ML estimates for possibly hypothetical materials

(221) Al3 La1 surface (Pm-3m) by ML-DFT-r2SCAN => workfunction 3.4 eV